Output of a DFT surrogate for materials that may not exist (not simulated directly)

* Tl₄TiO₄ in P4₂/n: ML-r²SCAN lattice contribution to the thermal conductivity at 300 K (directional average, single isotope per element, r2SCAN + BTE) 0.7 W/(m·K)
* IrO₂(110)/α-In₂Se₃ monolayer (octahedral In down) junction: ML-r2SCAN+rVV10 Wad (unrelaxed) 1.0 J m-2
* Fm-3m KBr(110) on I-42d ZnGeAs2(110): ML-r2SCAN+rVV10 (remark: this method failed a lab check) work of separation W_sep 0.3 J m-2
* fcc Cu, dilute Ti impurity: ML-r²SCAN solution enthalpy referenced to the pure solute element 0.3 eV
* Na₂B₅C₂N₃ in C222₁, V_N (q = 0), N-rich: ML-r²SCAN formation energy E_f 6.9 eV
* YbGa₅ in I4/mmm: ML-r²SCAN rigidity modulus 28 GPa
* Ba₆SnNb₄O₁₈ in R3̄m, Ce_Ba: ML-HSE06 (remark: further charges may be stable) donor level (+/0) above Ev 4.3 eV
* Pd(111) on top of La₂O₃(0001) (A-type sesquioxide structure): ML-r2SCAN+rVV10 (remark: this method failed a lab check) work of separation W_sep 1.3 J m-2